1. GaTaO₄ (I4̄2d), (001)-oriented surface, from the bulk band edges: ML-r2SCAN meta-GGA ionization potential 8.0 eV
2. SrP₄In₂Ge₄ (I4̄2m): ML-r2SCAN meta-GGA modulus of rigidity 33 GPa